Y2Mg3Co6H2S16 in Fd-3m, C on S's site, in the growth that favours it most
functional: ML-r²SCAN+rVV10 with HSE06 band edges
remark: further charges may be stable
defect formation energy with EF halfway between the VBM and CBM: 4.46 eV

AuCs3C5O3S in P-1
functional: ML-DFT-HSE06
high-frequency dielectric constant ε∞: 2.85

H₁₄C₂₄Cl₃F₃ in C2/m, no. 12
functional: ML-r²SCAN+rVV10
hole effective mass mh*: 2.41 mₑ

KTaO3/BiAl0.5Y0.5O3 on LaScO3(001)
functional: an ML model of a dielectric-dependent hybrid + SOC
remark: this method failed a lab check
CBO (BiAl₀.₅Y₀.₅O₃ − KTaO₃): 0.27 eV